* CoTcO₄Br (space group P1̄, #2): ML-HSE06 predicted bandgap energy 2.24 eV
* cubic LaH₂ (111) on bcc W (110): ML-r2SCAN+rVV10 (remark: this method failed a lab check) interfacial work of separation 2.54 J m-2
* a-SiO₂ with a MoTc metal gate: ML-r2SCAN (remark: a learned potential made the glass) unrelaxed work of adhesion 1.65 J m-2
* CoNiGa₃ (space group P2/m, #10), (101̄)-oriented surface: ML-RPBE E_ads(S) from RPBE -1.04 eV
* Zr3In on amorphous Al2O3 with 7 O/nm² between them: ML-r2SCAN (remark: a learned potential made the glass; this method failed a lab check) effective workfunction Φ_eff 3.74 eV
* ZrV₄O₁₂ (space group R3̄, #148): ML-HSE06 predicted bandgap energy 3.82 eV
* Nb₂N (space group Pnma, #62), (101)-oriented surface: ML-r2SCAN E_vac − E_F 3.61 eV
* Ta3Al (space group Pm-3n), Al and Ta on each other's sites, charge: 0: ML-r2SCAN formation energy of a pair of neighbouring anti-site defects -0.06 eV
* PmScSiO₅ (space group Pbca, #61), (100)-oriented surface, from the bulk band edges: ML-r2SCAN (remark: 4f levels left out) valence band maximum below the vacuum level 6.67 eV
* PdRhBi₂ (space group P3̄m1, #164), (202̄1)-oriented surface: ML-r2SCAN E_vac − E_F 4.30 eV
* BAs (space group F-43m), O on As's site: ML-r2SCAN with HSE06 band edges (remark: further charges may be stable) acceptor level (0/-) above E_v 1.36 eV
* MgFeCr₄O₈ (space group Cm, #8): ML-r2SCAN+U and HSE06 ε(0) 10.3
* Ti₄Ni₄Si₇ (space group I4/mmm, #139), neutral titanium vacancy defect, Ti-rich: ML-r2SCAN formation energy 2.98 eV
* glassy Si₀.₇₁Al₀.₂La₀.₀₉O₁.₈₆: ML-r2SCAN (remark: a learned potential made the glass) formation energy -3.02 eV atom⁻¹
* glassy Si₀.₁₁C₀.₆O₀.₁H₀.₁₉ (ρ = 2.606 g/cm³): ML-r2SCAN+rVV10 (remark: a learned potential made the glass) formation energy -0.07 eV atom⁻¹
* 1L BiOCl supported on PdBi₂: ML-r2SCAN+rVV10 rigid work of separation 0.27 J m-2
* Ag₂Ir₃Pd₃ (space group P6₃/mmc, #194): ML-r2SCAN bulk modulus B_0 210 GPa
* HfPd₇As₂ (space group I4/mmm, #139): ML-r2SCAN ρ(300 K) 27.0 uOhm cm
* Mg₂BeB₃CN (space group P3m1, #156): ML-r2SCAN modulus of rigidity 155 GPa
* Cs₄CdP₂ (space group R3̄m, #166), at 300 K: ML-r2SCAN+rVV10 κ_L (isotopically pure) 0.69 W/m·K
* a-Al₂O₃ with a crystalline Au₃Pd metal gate, with 7 O/nm² at the interface: ML-r2SCAN (remark: a learned potential made the glass; this method failed a lab check) effective workfunction Φ_eff 6.49 eV
* Y3Sc2Tl5S10 (space group P63/mmc): ML-r2SCAN electron effective mass m* 1.15 m_e
* ErBi/ZnO (0001̄) contact: ML-r2SCAN with HSE06 band edges (remark: this method failed a lab check; 4f levels left out) n-type Schottky barrier height 0.13 eV
* NaFe3V3O12 (space group P1), (001) surface: an ML model of the study of adsorption in HSE06 (starting from r2SCAN's structures) HSE06 adsorption energy of H -1.10 eV
* Fm-3m Au(110) on Cmce Ba5Sb4(100): ML-r2SCAN+rVV10 with HSE06 band edges (remark: this method failed a lab check) n-type Schottky barrier height 0.36 eV
* AgBiSnSeTe₂ (space group P3m1, #156): ML-r2SCAN+rVV10 bulk modulus B_0 47.1 GPa
* Cr₅Ge₃ (space group P3̄m1, #164): ML-r2SCAN bulk modulus B_0 88 GPa
* body-centered cubic W, isolated Te solute atom: ML-r2SCAN solution energy referenced to the solute's elemental chemical potential 3.34 eV
* CoCrSe₄ (space group C2/m, #12): ML-r2SCAN+rVV10 heat of formation -0.45 eV atom⁻¹
* glassy Al₀.₄₇Si₀.₂₆Sr₀.₂₁Ti₀.₀₆O₁.₅₅: ML-r2SCAN (remark: a learned potential made the glass) formation energy -3.15 eV atom⁻¹
* antiperovskite Sr₃BiN (110)/zinc-blende ZnTe (100) interface: ML-r2SCAN+rVV10 with HSE06 band edges valence band lineup (Sr₃BiN measured from ZnTe) 1.09 eV
* crystalline IrMo on amorphous ZrO2: ML-r2SCAN (remark: a learned potential made the glass) unrelaxed work of adhesion 2.99 J m-2